Learned estimates of DFT results for known or invented materials:

hafnium oxide with an IrV metal gate | ML-r²SCAN (remark: a learned potential made the glass; this method failed a lab check) | WF_eff: 4.17 eV
InSn2S4 (Cmmm), neutral Sn vacancy defect, Sn-rich regime | ML-r²SCAN+rVV10 | formation energy: 0.97 eV
krieselite (Al2GeO4F2), Fe at the Ge position | ML-r²SCAN with HSE06 band edges (remark: further charges may be stable) | (0/-1) CTL above the VBM: 3.02 eV
RbSrPr2Po2BiO2 (Cmm2) | ML-r²SCAN | clamped-ion permittivity ε∞ computed with the r2SCAN functional: 7.66